Neural-network predictions for real and hypothetical materials (not calculations):

triclinic Ti4MnFe2 (P1) was studied in ML-DFT-r2SCAN, where its enthalpy of formation equals -0.1 eV atom⁻¹.

Within ML-DFT-r2SCAN, a single Al ↔ Zn site swap in rhombohedral ZnScAlO4 (R3m) (charge: 0) is found to have a defect formation energy E_form of a closely spaced antisite pair of -0.1 eV.

the NiF2(100) (P4_2/mnm)/AgI(110) (F-43m) interface was studied in ML-r2SCAN+rVV10 (remark: this method failed a lab check), where its ideal work of separation equals 0.3 J m-2.

F on O's site in MgGa2O4 (P4122) was studied in ML-DFT-HSE06 (remark: further charges may be stable), where its donor level (+1/0) above Ev equals 4.7 eV.

amorphous Si43La40Ti17 oxynitride with 31% N was studied in an ML model of a learned potential, where its ρ_mass equals 4.6 g/cm³.

Within ML-r2SCAN+rVV10 with HSE06 band edges, the Ir(111)/AlF3(11−20) (rhombohedral trifluoride structure) interface is found to have an electron Schottky barrier of 2.3 eV.

triclinic F26H24N6Te4 (P-1) was studied in ML-r2SCAN+rVV10, where its effective mass (holes) equals 14 m0.

A neutral Ac-site vacancy (V_Ac) in monoclinic Ac5Tm15As12 (P2_1) (in the actinium-rich limit) was studied in ML-DFT-r2SCAN, where its energy of formation equals 1.8 eV.

Ru at infinite dilution in bct indium metal was studied in ML-DFT-r2SCAN, where its solution energy relative to the elemental solute equals 1.3 eV.

Within ML-DFT-r2SCAN, a-Hf24.1Al8.2Ta2.1O65.6 (remark: a learned potential made the glass) is found to have a low-frequency dielectric constant of 17.

A Ge-site vacancy (V_Ge) in half-Heusler TaIrGe was studied in ML-r2SCAN+rVV10 with HSE06 band edges (remark: further charges may be stable), where its acceptor level (0/-1) above Ev equals 0.9 eV.

monoclinic RbCd2Br5 (P2_1/m) was studied in ML-r2SCAN+rVV10 (remark: without LO-TO splitting), where its top zone-centre optical mode equals 211 cm⁻¹.